Machine-learning estimates, not calculations

According to estimated r²SCAN+rVV10, palladium silicide (112̄1) (P6̄2m) on a RbLaS₂ (0001) (R3̄m) substrate (remark: this method failed a lab check: work of separation) has an interface separation energy of 0.3 J/m². At the estimated r²SCAN+rVV10 level, niobium disilicide (101̄1) (P6₂22) on a NdCd (111) (Pm3̄m) substrate shows an interface separation energy of 2.7 J/m². According to estimated r²SCAN+rVV10, zinc monoantimonide (100) (Pbca) on a K₂MgH₄ (001) (I4/mmm) substrate has an interface separation energy of 0.3 J/m². According to estimated r²SCAN+rVV10, P63/mmc CuS(0001) on Fm-3m KF(100) (remark: this method failed a lab check: work of separation) has an interface separation energy of 0.4 J/m². According to estimated r²SCAN+rVV10, ditantalum boride (001) (I4/mcm) on a lead titanate (100) (P4mm) substrate (remark: this method failed a lab check: work of separation) has an interface separation energy of 3.3 J/m². According to estimated r²SCAN+rVV10, hafnium (0001) (P6₃/mmc) on a titanium aluminide (110) (P4/mmm) substrate has an interface separation energy of 3.8 J/m². At the estimated r²SCAN+rVV10 level, ditantalum silicide (211) (I4/mcm) on a lithium (110) (Im3̄m) substrate shows an interface separation energy of 2.1 J/m². At the estimated r²SCAN+rVV10 level, Pm-3m SrTiO3(100) on Fm-3m CaTe(100) shows an interface separation energy of 0.7 J/m².